Calculated results with some random noise added

approximate hybrid DFT (HSE06) gives the Ge-C pair (Ge_Si–C_i) in 4H-SiC (space group P6_3mc) an E(-/0) - E_VBM of 2.48 eV.
approximate hybrid DFT (HSE06) gives the Ge-Pt pair (Ge_Si–Pt_Si) in Si a complex binding energy (> 0 is attractive) for (Ge_Si-Pt_Si)^{+} from Ge_Si^{0} + Pt_Si^{+} of -0.14 eV.
approximate hybrid DFT (HSE06) predicts that C on O's site next to Mg on Hf's site in HfZrO4 (space group Pc) (an ordered alloy) (remark: the host may rearrange around C_O–Mg_Hf(+4); C_O–Mg_Hf(+4) may not be converged; the host may rearrange around C_O(+6); C_O(+6) may not be converged; the host may rearrange around Mg_Hf(+1); a lower state of Mg_Hf(+1) may be missing) has a complex binding energy (> 0 is attractive) for Fermi level at the host's own trapped hole's level of 1.02 eV.
approximate hybrid DFT (HSE06) gives the P-P pair (P_Si–P_Si) in zinc-blende SiGe (modeled as an ordered alloy) (remark: P_Si–P_Si can rearrange into a lower defect; P_Si(+1) can rearrange into a lower defect) a complex binding energy (> 0 is attractive) for neutral defects of 0.16 eV.
approximate hybrid DFT (HSE06) predicts that Ge on Ga's site next to S on O's site in β-Ga2O3 (space group C2/m) has a complex binding energy (> 0 is attractive) for (Ge_Ga-S_O)^{+} from Ge_Ga^{+} + S_O^{0} of -0.15 eV.
approximate hybrid DFT (HSE06) predicts that B on Al's site next to B on Al's site in wurtzite AlN (space group P63mc) has a complex binding energy (> 0 is attractive) for (B_Al-B_Al)^{0} from B_Al^{0} + B_Al^{0} of -0.24 eV.
approximate hybrid DFT (HSE06) gives the Si-vacancy pair (Si_Al–V_O) in theta-Al2O3 (space group C2/m) (remark: Si_Al–v_O(-4) can rearrange into a lower defect; some electrons of Si_Al–v_O(-4) may be the host's own; Si_Al–v_O(-4) may not be converged) a complex binding energy (> 0 is attractive) for n-type limit, E_F = E_c of 1.42 eV.
approximate hybrid DFT (HSE06) predicts that the As-As pair (As_Ge–As_Ge) in Ge has an E(+/2+) - E_VBM of 0.58 eV.
approximate DFT (r2SCAN) gives migration of the K interstitial in AlAs (+1 charge state) an E_m (3D) of 1.37 eV.
approximate hybrid DFT (HSE06) gives an oxygen–zirconium divacancy (V_O–V_Zr) in zircon (ZrSiO4) (remark: the host may rearrange around v_O–v_Zr(+3); v_O–v_Zr(+3) may not be converged; the host may rearrange around v_O–v_Zr(+2); v_O–v_Zr(+2) may not be converged) an E(2+/3+) - E_VBM of 0.26 eV.
approximate hybrid DFT (HSE06) gives the Ge-vacancy pair (Ge_Zr–V_Zr) in monoclinic ZrO2 (space group P2_1/c) (remark: Ge_Zr–v_Zr(-6) may not be converged; v_Zr can rearrange into a lower defect) a complex binding energy (> 0 is attractive) for (Ge_Zr-V_Zr)^{6-} from Ge_Zr^{2-} + V_Zr^{4-} of -0.81 eV.
approximate hybrid DFT (HSE06) predicts that the C-C pair (C_S–C_S) in tungstenite (WS2) (space group P6_3/mmc) has a complex binding energy (> 0 is attractive) for E_F = E_v + E_g/2 of 0.61 eV.
approximate hybrid DFT (HSE06) gives the Mg-H pair (Mg_Ga–H_i) in GaP an E(2-/0) - E_VBM of 1.84 eV.
approximate hybrid DFT (HSE06) gives the P-W pair (P_S–W_Mo) in molybdenite (MoS2) (space group P6_3/mmc) a complex binding energy (> 0 is attractive) for n-type limit, E_F = E_c of 0.07 eV.
approximate hybrid DFT (HSE06) gives the Li-O pair (Li_Ga–O_N) in GaN a complex binding energy (> 0 is attractive) for (Li_Ga-O_N)^{+} from Li_Ga^{0} + O_N^{+} of 0.87 eV.
approximate hybrid DFT (HSE06) predicts that a W-on-In substitution (W_In) in InGaZnO4 (space group P2/m) (modeled as an ordered alloy) has an E(+/2+) - E_VBM of 2.87 eV.
approximate hybrid DFT (HSE06) predicts that the Sn-C pair (Sn_C–C_i) in C (space group Fd-3m) (remark: Sn_C–C_i(-1) may not be converged; Sn_C–C_i(-2) may not be converged) has an E(2-/-) - E_VBM of 5.24 eV.
approximate DFT (r2SCAN) predicts that migration of the B interstitial in Rh has an E_m (3D) of 2.21 eV.
approximate hybrid DFT (HSE06) gives the B-vacancy pair (B_Mg–V_Mg) in MgO a complex binding energy (> 0 is attractive) for (B_Mg-V_Mg)^{+} from B_Mg^{+} + V_Mg^{0} of 0.57 eV.
approximate hybrid DFT (HSE06) gives the N-Si pair (N_O–Si_In) in cubic In2O3 (remark: N_O–Si_In(+5) has rearranged away from the named sites; N_O–Si_In(+5) may not be converged; the host may rearrange around N_O–Si_In(+5); N_O(+5) may not be converged) a complex binding energy (> 0 is attractive) for Fermi level at the host's own trapped hole's level of 0.13 eV.
approximate hybrid DFT (HSE06) gives the Al-Ta pair (Al_Hf–Ta_Hf) in o-HfO2 (space group Pca2_1) (remark: some electrons of Al_Hf–Ta_Hf(-3) may be the host's own; some electrons of Al_Hf–Ta_Hf(-4) may be the host's own; Al_Hf–Ta_Hf(-4) may not be converged) an E(4-/3-) - E_VBM of 5.26 eV.
approximate hybrid DFT (HSE06) gives the S-vacancy pair (S_N–V_N) in cubic BN (remark: S_N–v_N(0) can rearrange into a lower defect; S_N–v_N can rearrange into a lower defect; v_N can rearrange into a lower defect) a complex binding energy (> 0 is attractive) for (S_N-V_N)^{0} from S_N^{+} + V_N^{-} of 2.51 eV.
approximate DFT (r2SCAN) predicts that migration of the Ru interstitial in wurtzite BeO (space group P6_3mc) (+2 charge state) has an E_m (3D) of 3.63 eV.
approximate hybrid DFT (HSE06) gives the Cu-S pair (Cu_Zn–S_O) in ZnO (remark: Cu_Zn–S_O can rearrange into a lower defect) a complex binding energy (> 0 is attractive) for (Cu_Zn-S_O)^{2+} from Cu_Zn^{+} + S_O^{0} + h⁺ of 0.98 eV.
approximate hybrid DFT (HSE06) predicts that the N-N pair (N_O–N_O) in rutile GeO2 (space group P4_2/mnm) (remark: the host may rearrange around N_O–N_O(+4)) has an E(3+/4+) - E_VBM of 0.62 eV.
approximate hybrid DFT (HSE06) predicts that the Se-H pair (Se_P–H_i) in InP has a complex binding energy (> 0 is attractive) for (Se_P-H_i)^{2+} from Se_P^{+} + H_i^{+} of -0.7 eV.
approximate hybrid DFT (HSE06) predicts that migration of the Hf interstitial in bixbyite Y2O3 (space group Ia-3) (+2 charge state) has an E_m (3D) of 2.09 eV.
approximate DFT (r2SCAN) predicts that vacancy-mediated Zr diffusion on the Ti sublattice in anatase TiO2 (space group I4_1/amd) (-4 charge state) (remark: The r2SCAN search in 96 sites also met a path whose top is at only about 2.0 eV) has an E_m (3D) of 2.72 eV.